Predictions of a model fitted to DFT

AgGeIrS4 in I2_13, No. 199; ML-r²SCAN; ε_∞: 9.7